Learned estimates of DFT results:

We ran ML-r²SCAN on SnBeAs2 (Pna21, no. 33) (remark: without LO-TO splitting) and found that its top optical phonon is 528 cm⁻¹. We ran ML-GGA-PBEsol on the (11-20) facet of Zr3CN (R3m, no. 160) and found that its surface energy is 2.22 J/m². When Pd6HfSb (P-4m2, no. 115) is calculated with ML-r²SCAN (remark: without LO-TO splitting), the top optical phonon is 204 cm⁻¹. When the a-Zr0.7Nb0.3O1.31N0.56/GaN interface is calculated with ML-r2SCAN with hybrid band edges (remark: a learned potential made the glass; this method failed a lab check), the electron barrier is 0.28 eV.